Machine-learning estimates for known or invented materials:

Task: estimate the ML-r²SCAN+D4 result for HfTe6 in C2/m.
Answer: modulus of elasticity in shear 13.1 GPa

Task: estimate the ML-r²SCAN+rVV10 with HSE06 band edges result for a missing mercury atom (v_Hg) in Zn3Cd6Hg3Te4S8 in P-1 (under the most favorable growth conditions for the defect) (remark: further charges may be stable).
Answer: defect formation energy at mid-gap 1.19 eV

Task: estimate the ML-G0W0 with spin-orbit coupling result for Rb2GeBr4 in P4_2/m.
Answer: predicted bandgap energy 4.73 eV

Task: estimate the ML-r²SCAN with HSE06 band edges result for zinc on the copper site (Zn_Cu) in CaCuSF in P4/nmm (remark: further charges may be stable).
Answer: E(+/0) - E_VBM 2.44 eV

Q: What does ML-r²SCAN give for the largely disordered CrCo/a-ZrO2 interface, with 4.5 interfacial O atoms per nm² (remark: a learned potential made the glass; this method failed a lab check)?
A: The metal gate effective work function is 4.43 eV.

Q: What does ML-r²SCAN give for the (0 2 -3) Na6Sr3CrMoN8 surface in P-1?
A: The E_vac − E_VBM is 2.19 eV.

Task: estimate the ML-HSE result for the (0 0 1) HgPSe2S surface in C2/m (from the bulk band edges).
Answer: E_vac − E_VBM 5.99 eV

Task: estimate the ML-r²SCAN+rVV10 with HSE06 band edges result for Fm-3m Ir(111) on I222 Ag2BaSnS4(001) (remark: this method failed a lab check).
Answer: n-type SBH 1.10 eV

Task: estimate the ML-r²SCAN result for Sr5Ta4O15 in P-1 (evaluated at temperature T = 300 K).
Answer: phonon thermal conductivity of the isotopically pure crystal 2.62 W m⁻¹ K⁻¹

Task: estimate the ML-r²SCAN result for a neutral missing boron atom (v_B) in LuB2 in P6/mmm (B-rich conditions).
Answer: defect formation enthalpy ΔHf 2.89 eV

Q: What does ML-RPBE give for the (110) surface of MoCu4Sn in F-43m?
A: The adsorption energy of CO calculated with the RPBE functional is -1.43 eV.

Task: estimate the ML-r²SCAN+rVV10 result for bilayer CdNb2Se6 (remark: this method failed a lab check).
Answer: separation work 0.336 J m⁻²

Task: estimate the ML-r²SCAN+rVV10 result for amorphous Sn40In32Zn28 oxide (remark: a learned potential made the glass).
Answer: E-modulus 114 GPa

Task: estimate the ML-r²SCAN result for Li5CaF7 in P4_2/mnm.
Answer: hole effective mass 6.4 m_e

Q: What does ML-r²SCAN+rVV10 give for the (10-10) surface of ZrCo2 in P63/mmc?
A: The work function Φ is 3.84 eV.

Task: estimate the ML-r²SCAN with HSE06 band edges result for a missing silicon atom (v_Si) in Li2CaSiO4 in I-42m (remark: further charges may be stable).
Answer: E(+/0) - E_VBM 2.21 eV